| Compound | Space group | Functional | Predicted band gap Eg [eV] |
|---|---|---|---|
| Al15YN16 | No. 156 | ML-DFT (r2SCAN) | 3.99 |
| Sr3CuAg2 | Cmce | ML-DFT (r2SCAN) | 0.00 |